Estimates, from a fitted model

Columns: ML-estimated lattice parameter a [Å]; ML-estimated enthalpy of formation [eV atom⁻¹]
Sr2NiGe2O7 (P-421m, No. 113) | 7.85 -2.40
AlZnPO (P4/nmm, No. 129) | 3.698 -1.51
BaPt0.9Sb0.1O3 (Pm-3m) | 5.321 -1.81
Al3Tb (Pm-3m, No. 221) | 4.507 -0.46
Cr3Pt3Ni3Pd (Fm-3m, No. 225) | 3.850 -0.16
Na3.5Li0.5HN (I41/a, No. 88) | 7.13 -0.23
AgSb0.8Nb0.2O3 (R-3) | 7.28 -1.37
Ru3W3C (Fd-3m, No. 227) | 11.28 -0.04
RhSeF (P3m1, No. 156) | 3.744 -1.06
In2ZnO4 (Fd-3m, No. 227) | 8.55 -1.89
GdB2Fe3 (P6/mmm, No. 191) | 5.182 -0.38
Fe2BiO2 (I4/mmm, No. 139) | 3.952 -1.07
Li3Ni2 (P42/mnm, No. 136) | 5.383 -0.01
BiF0.4NdO0.6S2 (P4/nmm, No. 129) | 3.958 -1.89
DyCrBiO6 (P-31c, No. 163) | 5.218 -2.23
YInNi (P63mc) | 7.25 -0.54
Ag1.99Cu0.01Zn0.9Fe0.1SnS4 (I-4, No. 82) | 5.738 -0.49
RbDySe2 (R-3m, No. 166) | 4.207 -1.97
NdSb2Fe (P4/nmm, No. 129) | 4.251 -0.69
Cs2LiAlH6 (Fm-3m, No. 225) | 8.64 -0.36
NdSiPd3 (P4mm) | 4.445 -0.90
SrIn2Fe (F-43m, No. 216) | 7.49 -0.25
TbMgPd (P-62m, No. 189) | 7.50 -0.69
YbOCl0.25Br0.75 (P4/nmm, No. 129) | 3.902 -3.10